Machine-learning estimates, not calculations

Formula & Space group & System & Theory & Remark & Result \\
\hline
low quartz (SiO2) & - & complex of an interstitial Cu atom and Mg at a site normally held by Si at nearest-neighbour separation & estimated HSE06 & shallow levels aren't counted & thermodynamic charge transition level (+1/0) from the valence band 2.43 eV \\
α-Al2O3 & R-3c & Ga_O-La_Al complex & ML-HSE06 & shallow levels aren't counted & energy of the +5/+3 transition above the valence band top 1.79 eV \\
monoclinic HfO2 & P21/c & Li_Hf-Sn_Hf complex & surrogate HSE06 & shallow levels aren't counted & ε(-3/-5) − E_V 5.04 eV \\
zinc-blende SiC & - & N at a C site paired with a Cu interstitial & ML-estimated HSE06 & shallow levels aren't counted & +2/0 charge-state transition energy above the VBM 1.5 eV \\